ML estimates for possibly hypothetical materials (not first-principles results).

ML-r2SCAN+rVV10 with HSE06 band edges gives hexagonal NbN (101̄0)/high-temperature BaGeO₃ (001), lattice match 2 (remark: this method failed a lab check) a Schottky barrier height for electrons of 1.6 eV. ML-HSE06+SOC gives the interface of Ge₀.₅₉₃₇₅Si₀.₄₀₆₂₅ with Si, (001) orientation, at the in-plane lattice constant of Si₀.₁₈₇₅Ge₀.₈₁₂₅ (remark: this method failed a lab check) a conduction band lineup (Si measured from Si₀.₄₀₆₂₅Ge₀.₅₉₃₇₅) of -0.5 eV. ML-r2SCAN+rVV10 gives CoAl(110) on VB(101) (CrB structure) (remark: this method failed a lab check) an interfacial cleavage energy of 4.1 J m⁻². ML-r2SCAN gives Al2MoO4(TeO3)2 [Pnma] a hole effective mass of 3 m₀. ML-r2SCAN gives P in Ni at 800 K a GB segregation free energy of -1.0 eV. ML-r2SCAN+rVV10 predicts that amorphous As27Ge6Se67 (remark: a learned potential made the glass) has a formation energy relative to the pure elements of 0.0 eV/atom. ML-r2SCAN+rVV10 with HSE06 band edges predicts that cubic SrO (100) on top of cubic InP (100), lattice match 2 has a valence band lineup (SrO measured from InP) of -1.9 eV. ML-r2SCAN, quasi-harmonic to first order predicts that beryllium silicate (Be₂SiO₄) [Pc, #7] has an average linear CTE at 300 K (r2SCAN) of 4 ×10⁻⁶ K⁻¹. an ML model of a learned potential predicts that Sb₄₃Se₂₇As₁₆S₁₄ glass has a volumetric mass density of 5.1 g/cc. ML-r2SCAN gives Co2 La1 Si2 [P2₁/c, #14] a modulus of rigidity of 64 GPa. an ML model of the study of adsorption in HSE06 (starting from r2SCAN's structures) predicts that a Ba2 Cu5 O9(001) slab [P4/mmm, #123] has a HSE06 adsorption energy of NH₃ of -0.8 eV. ML-r2SCAN gives Ba as a dilute alloying solute in magnesium (Mg) [P6₃/mmc, #194] an enthalpy of solution from the pure element of 1.3 eV. ML-r2SCAN+rVV10 with HSE06 band edges predicts that a NiAl (110)/CuAlO₂ (011̄2) stack has a Schottky barrier height for electrons of 1.7 eV. ML-r2SCAN predicts that Al1 Ir1 Mg4 Po1 Se6 [P2₁/c, #14] (evaluated at temperature T = 300 K) has a phonon thermal conductivity of the isotopically pure crystal of 4 W m⁻¹ K⁻¹. ML-HSE06 predicts that Ba6 Lu2 O18 Pa3 Tl1 [P3̄, #147] has a predicted E_g of 4.4 eV. ML-r2SCAN predicts that H2CaPaF8 [Cm] has a predicted E_g of 1.2 eV. ML-r2SCAN predicts that Zr₃Zn on top of a-HfO₂ (remark: a learned potential made the glass; this method failed a lab check) has an effective work function of 3.5 eV. ML-r2SCAN gives Ag1 Ca2 O6 Te1 [P1, #1] a ΔE_f of -1.9 eV/atom. ML-HSE06 gives Al1 Dy3 O6 [Cmc2₁, #36] an ion-clamped dielectric constant of 3.5. ML-r2SCAN predicts that a dilute Fe solute in Zr [P63/mmc] has an enthalpy of solution from the pure element of 1.0 eV. ML-r2SCAN+rVV10 with HSE06 band edges predicts that orthorhombic ZrSi (010)/rhombohedral IrF₃ (101̄1) (remark: this method failed a lab check) has a Schottky barrier height for electrons of 1.8 eV. ML-r2SCAN gives Bi1 Pd5 Sb1 [P4/mmm, #123] a plasma frequency ω_p of 4.8 eV. ML-r2SCAN gives crystalline Mo₃InN₄ on top of a-HfO₂, with 2 interfacial O atoms per nm² (remark: a learned potential made the glass) a W_sep (unrelaxed) of 2.9 J m⁻². ML-r2SCAN gives strontium pyrophosphate (Sr₂P₂O₇) [P1, #1] a ΔE_f of -3.0 eV/atom.